Please note that all values here are machine-learned estimates of the indicated method's results, not actual calculations or measurements. Some random noise has been added.

Evaluating the binding energy of the added interstitial for a single Zn interstitial added to a monovacancy with four C substituted in its first shell in germanium (remark: all defects neutral) with surrogate HSE06 gives 4.0 eV.
Next is Ta on the In sublattice directly beside a vacancy on the As sublattice in In0.5Ga0.5As, with In and Ga in alternate (001) planes (the real alloy is mostly random), where surrogate HSE06 puts the neutral-state binding energy at 0.2 eV.
Density functional theory with surrogate HSE06 puts the pair stabilization energy (energy saved by combining two neutral defects into a neutral complex) for a pair of adjacent defects in α-Al2O3 comprising Hf substituting for Al and substitutional Si on the Al site at 0.3 eV.
Estimated interfacial dopant segregation energy for interstitial Ni at the plane of contact between VGe2 and Si(110) (remark: an idealized interface) (surrogate r2SCAN): about -1.4 eV.
